{"formula": "Ag2Mg2In intermetallic", "sg": "C2/m, no. 12", "xc": "ML-r2SCAN meta-GGA", "ωp [eV]": 6.94}